Surrogate-model predictions

Formula	System	Theory	Remark	Result
corundum (Al2O3)	Sc on Al's site next to Ti on Al's site	estimated HSE06	shallow levels aren't counted	transition level above valence band (0/-1) 6.01 eV
4H-SiC	nearest-neighbor pair of a P_C substitution and gallium in place of one carbon atom	estimated HSE06	shallow levels aren't counted	+2/+1 charge-state transition energy above the VBM 0.31 eV